These calculated values have been blurred a little, so none is exact

{"compound": "α-quartz GeO2", "space_group": "P3121, #152", "system": "diffusion of interstitial Cr, doubly positive, unpaired electrons: 4", "method": "approximate hybrid DFT (HSE06)", "migration barrier (along [0 0 1]) [eV]": 0.08}
{"compound": "BeO", "space_group": "P63mc", "system": "In migration by the interstitial mechanism, wurtzite, charge +3", "method": "approximate hybrid DFT (HSE06)", "remark": "In r2SCAN a form with the displaced host atom further from the guest, or the host further rearranged, lies up to 0.2 eV below the lowest compact form", "migration barrier (within the (0 0 1) plane) [eV]": 2.4}
{"compound": "HfO2", "space_group": "Pca21", "system": "Ar migration by the interstitial mechanism, polar orthorhombic, charge 0", "method": "approximate DFT (r2SCAN)", "migration barrier (along [1 0 0]) [eV]": 0.99}
{"compound": "CdTe", "space_group": "F-43m", "system": "O migration by the interstitial mechanism, zinc-blende, charge 0", "method": "approximate DFT (r2SCAN)", "migration barrier (in all three dimensions) [eV]": 1.22}